Estimated by a model fitted to DFT

orthorhombic AlInN2 (010) [wurtzite (10-10)] with a rhombohedral AgInO2 (11-20) overlayer was studied in estimated r2SCAN+rVV10, where its work of separation equals 2.39 J/m^2.